Machine-learning estimates for possibly hypothetical materials (not calculations):

[ML-r2SCAN] Ta2SbTe3Se2 in Pnma: plasma energy = 1.90 eV
[ML-HSE06] indium phosphide (InP) in P6₃mc, (202̄1) facet, from the bulk band edges: E_vac − E_VBM = 5.42 eV
[ML-r2SCAN] Tb₆ScSe₈ in C2/m (remark: 4f levels left out): predicted band gap = 0.00 eV
[an ML model of a dielectric-dependent hybrid + SOC] Sr₀.₅Pb₀.₅HfO₃/BaZrO₃ on a (001) KNb₀.₅Sb₀.₅O₃ substrate (remark: this method failed a lab check): hole barrier from Sr₀.₅Pb₀.₅HfO₃ into BaZrO₃ = 1.17 eV
[ML-r2SCAN+rVV10] Rb₂La₂SnPbBr₁₂ in P2₁/m, (112) facet: E_vac − E_VBM = 6.36 eV
[ML-r2SCAN+rVV10] Si₂N₂O(110) (sinoite type) covered by Nb(110) (remark: this method failed a lab check): interfacial work of separation = 2.55 J/m^2
[ML-r2SCAN] Mg₅Al₂Ag₁₂Rh₅ in P6̄m2: predicted band gap = 0.00 eV
[ML-r2SCAN+rVV10] C₂₄H₁₂B₂N₄Se₄ in P1̄: hole effective mass = 2.62 m₀